Predictions of a model fitted to DFT (not first-principles results).

Calculations on amorphous Ga64Zn29Sn7 oxide with ML-r2SCAN+rVV10 (remark: a learned potential made the glass) yield an average cation CN of 4.55.